Q: What does ML-GGA-PBEsol give for tetragonal HfCo4Si2 (P42/mnm, tetragonal)?
A: The formation energy is -0.62 eV per atom.

Task: estimate the ML-r²SCAN result for tetragonal Y5Sc5Zn8In2 (P4/mmm, tetragonal).
Answer: formation energy -0.42 eV per atom

Q: What does ML-r²SCAN+rVV10 give for Si6AtO12 (R-3)?
A: The formation energy is -2.72 eV per atom.

Q: What does ML-r²SCAN+rVV10 give for trigonal Ge2Te (P3m1, trigonal)?
A: The formation energy is 0.05 eV per atom.

Q: What does ML-r²SCAN give for hexagonal BaPd5Ga3 (P6/m, hexagonal)?
A: The formation energy is -0.68 eV per atom.

Task: estimate the ML-r²SCAN+rVV10 result for monoclinic Y4GeTe2S (P2/m, monoclinic).
Answer: formation energy -1.71 eV per atom

Q: What does ML-r²SCAN give for triclinic AcYb3H9 (P1, triclinic)?
A: The formation energy is -0.64 eV per atom.

Q: What does ML-r²SCAN give for tetragonal MnPd9 (P4/m, tetragonal)?
A: The formation energy is -0.15 eV per atom.

Task: estimate the ML-r²SCAN+rVV10 result for monoclinic C8H4K2O4 (P21/c, monoclinic).
Answer: formation energy -0.68 eV per atom

Task: estimate the ML-r²SCAN result for cubic CrPSe (P213, cubic).
Answer: formation energy -0.56 eV per atom

Q: What does ML-r²SCAN+U give for triclinic KCo(SO4)2 (P-1, triclinic)?
A: The formation energy is -1.61 eV per atom.

Q: What does ML-r²SCAN+rVV10 give for hexagonal Y6CdIn2 (P-62m, hexagonal)?
A: The formation energy is -0.41 eV per atom.